1. Sr2LaNbO6 (strontium lanthanum niobium oxide) (C2/m): ML-r²SCAN energy difference between the first and second conduction bands 0.25 eV